Machine-learning estimates, not calculations

estimated r2SCAN+rVV10 gives ZrC(100) [Fm-3m]/SiTe2(0001) [P-3m1] a work of separation of 0.9 J/m².

estimated r2SCAN+rVV10 predicts that P63/mmc Hf2S(10-12) on I-42m Ag2BaGeS4(001) (remark: this method failed a lab check: work of separation) has a work of separation of 2.7 J/m².

estimated r2SCAN+rVV10 gives Ni3P(110) [I-4]/PtCoO2(0001) [R-3m] a work of separation of 4.4 J/m².

estimated r2SCAN+rVV10 gives Sr2In2O5(100) [Ima2]/ScNiSb(100) [F-43m] a work of separation of 2.6 J/m².

estimated r2SCAN+rVV10 gives MgB2(10-11) [P6/mmm]/RbTbSe2(10-14) [R-3m] (remark: this method failed a lab check: work of separation) a work of separation of 0.8 J/m².

estimated r2SCAN+rVV10 gives ScAs(100) [Fm-3m]/Al(100) [Fm-3m] a work of separation of 1.3 J/m².

estimated r2SCAN+rVV10 predicts that ScBO3(10-11) [R-3c]/CuI(110) [F-43m] has a work of separation of 0.3 J/m².

estimated r2SCAN+rVV10 gives P6/mmm HfB2(10-11) on Pm-3m HoRh(111) a work of separation of 3.5 J/m².

estimated r2SCAN+rVV10 gives Ti(0001) on top of IrSi(011) (MnP structure) (remark: this method has passed no lab check, and failed one on pairs that react) a work of separation of 4.7 J/m².

estimated r2SCAN+rVV10 predicts that LiGa(100) [Fd-3m]/Pt2Si(100) [I4/mmm] has a work of separation of 2.6 J/m².

estimated r2SCAN+rVV10 predicts that LaSn3(110) [Pm-3m]/Bi(01-12) [R-3m] has a work of separation of 1 J/m².

estimated r2SCAN+rVV10 predicts that RhTe(10-10) [P63/mmc]/CaIn2P2(10-10) [P63/mmc] (remark: this method failed a lab check: work of separation) has a work of separation of 1 J/m².

estimated r2SCAN+rVV10 predicts that Ni2B(110) [I4/mcm]/PdGa(111) [P213] has a work of separation of 4 J/m².

estimated r2SCAN+rVV10 gives ThGe(100) [Fm-3m]/SrGa4(103) [I4/mmm] a work of separation of 1.5 J/m².

estimated r2SCAN+rVV10 predicts that P63/mmc Ru(0001) on P4/nmm SrTiN2(001) (remark: this method failed a lab check: work of separation) has a work of separation of 1.2 J/m².

estimated r2SCAN+rVV10 gives VB(111) [Cmcm]/BiInO3(100) [Pna21] (remark: this method failed a lab check: work of separation) a work of separation of 2.1 J/m².